monoclinic CaCd2Te3 [Cc] by ML-DFT (r2SCAN) => optical dielectric constant calculated with r2SCAN 5.80